# ML estimates for possibly hypothetical materials

Cu (111) deposited on corundum-type Ga₂O₃ (0001) by ML-r2SCAN+rVV10 with HSE06 band edges → electron barrier 2.0 eV
V (110) deposited on TeO₂ (101) by ML-r2SCAN+rVV10 with HSE06 band edges → electron barrier 1.6 eV